Surrogate-model predictions

RhGe/GaN(000-1) metal-semiconductor junction by ML-DFT (r2SCAN) => interfacial energy per unit area (γ_int) 1.72 J m⁻²
NbCrN/AlGaN2(000-1) metal-semiconductor junction by ML-DFT (r2SCAN) => interfacial energy per unit area (γ_int) -0.24 J m⁻²
Ti3Sb/AlSb(001) metal-semiconductor junction by ML-DFT (r2SCAN) => interfacial energy per unit area (γ_int) 0.58 J m⁻²
NbRh/ZnS(001) metal-semiconductor junction by ML-DFT (r2SCAN) => interfacial energy per unit area (γ_int) 0.65 J m⁻²